The numbers that follow are not calculations or measurements: all are machine-learned estimates of what the specified method would give. Some random noise has been added.

For S substituting for Ge at the buried interface of Y3Si5-covered Ge(110) (remark: an idealized interface), we find the estimated r2SCAN segregation energy per atom (most stable interface position minus a position inside the semiconductor) to be -2.5 eV.
Estimated r2SCAN puts the energy of segregation (dopant at the optimal interface site minus dopant in the semiconductor) for Se occupying one Si site placed at the ScAl3 (Cu3Au type)-on-SiGe(001) interface (remark: an idealized interface) at -2.4 eV.
The estimated r2SCAN data give the segregation energy (minimum dopant energy over interface sites minus its energy within the semiconductor) for a single Ni interstitial located at the SiGe(001)/amorphous SiO1.22N0.52 boundary (remark: an idealized interface; a learned potential made the glass) as about -0.73 eV.
Checked the estimated r2SCAN energy of segregation (dopant at the optimal interface site minus dopant in the semiconductor) for Be on the Si sublattice at the interface that Si(001) forms with ScNi (relaxed from COD 1523178) (remark: an idealized interface) and got -1.5 eV.
The estimated r2SCAN number for the dopant segregation energy (positive if the dopant prefers the semiconductor interior to every interface site) of an interstitial Ru atom at the plane of contact between Ti2Ga3 and Si(001) (remark: an idealized interface) is about -2.34 eV.
Turning to Co at an interstitial site sitting between the amorphous Al0.6Ti0.4O1.7 film and the Si(001) surface (remark: an idealized interface; a learned potential made the glass), the estimated r2SCAN best-site segregation energy amounts to 0.1 eV.
Entry for the amorphous Ti0.8Zr0.2O2/Ge(001) interface with Zn on the Ge sublattice (remark: an idealized interface; a learned potential made the glass): estimated r2SCAN interface segregation energy (lowest-energy interface site minus semiconductor bulk site) = -0.51 eV.
